Estimated by a model fitted to DFT

Q: What does ML-estimated HSE06 give for the Lu_Hf-Mg_Hf complex in ferroelectric orthorhombic HfO2 (remark: shallow levels aren't counted)?
A: The +1/0 thermodynamic level below the CBM is 5.45 eV.

Q: What does estimated HSE06 give for the nearest-neighbour configuration of one Ca atom in place of a host Mo atom and substitutional In on the Mo site in 2H-MoS2?
A: The energy released by the reaction Ca_Mo(-2) + In_Mo(-1) → Ca_Mo–In_Mo(-3) is -0.49 eV.

Q: What does estimated HSE06 give for the Br_As-V_Al pair in zinc-blende AlAs (remark: shallow levels aren't counted)?
A: The thermodynamic 0/-1 level above the valence band is 0.75 eV.

Q: What does ML-estimated r2SCAN give for B_i, q = -1 in InGaZnO4 (ordered crystalline)?
A: The kinetic barrier to long-range diffusion is 1.43 eV.

Task: estimate the ML-predicted HSE06 result for the nearest-neighbour pair of a single Ni interstitial and a vacant O site in θ-Al2O3.
Answer: energy gain upon v_O(+2) + Ni_i(+1) → v_O–Ni_i(+3) -0.82 eV

Q: What does surrogate HSE06 give for interstitial Ga next to interstitial Ga in β-Ga2O3?
A: The defect-pair binding energy for Ga_i(+1) + Ga_i(+3) → Ga_i–Ga_i(+4) is -0.61 eV.

Task: estimate the ML-predicted HSE06 result for Ta replacing a Ga atom beside I in place of one P atom in zinc-blende GaP.
Answer: pair binding energy (I_P(+2) + Ta_Ga(-1) → I_P–Ta_Ga(+1)) 1.34 eV

Q: What does ML-estimated HSE06 give for the S_O-Sn_Zr pair in monoclinic ZrO2?
A: The pair binding energy at total charge 0 is 0.64 eV.